Values estimated by a neural network for real and hypothetical materials (not simulated directly):

compound	space group	functional	ΔH_f [eV/atom]
Co3AgCa2	P-3m1, No. 164	ML-r2SCAN	0.06